compound & functional & remark & conduction band discontinuity (Pr0.6Hf0.4O1.46N0.16 relative to GaN) [eV] \\
\hline
amorphous Pr0.6Hf0.4O1.46N0.16–GaN interface & ML-r²SCAN with hybrid band edges & a learned potential made the glass; this method failed a lab check; 4f levels left out & 1.56 \\